Estimates from a network trained on simulations for materials that may not exist (not calculations).

Mg$_2$Ag$_2$Mo$_4$W$_2$O$_{19}$ (P2$_1$2$_1$2), W antisite on the Mg site (WMg), growth conditions most conducive to defect formation by ML-r2SCAN+rVV10 with HSE06 band edges (remark: further charges may be stable) → formation energy with the Fermi level at midgap 3.5 eV
Sr$_2$VN$_3$ (C2/c), H at an interstitial site ($\mathrm{H_{i}}$), growth conditions most conducive to defect formation by ML-r2SCAN with HSE06 band edges (remark: further charges may be stable) → formation energy with the Fermi level at midgap 0.5 eV
orthorhombic ZnAgPS4 (Pna21), Sm incorporated on the Ag sublattice, in the growth limit that most favours this defect by ML-r2SCAN with HSE06 band edges (remark: further charges may be stable) → formation energy with the Fermi level at midgap 3.0 eV
MgSnAsP (I2$_1$2$_1$2$_1$), P-site C (CP), growth conditions most conducive to defect formation by ML-r2SCAN+rVV10 with HSE06 band edges (remark: further charges may be stable) → formation energy with the Fermi level at midgap 2.7 eV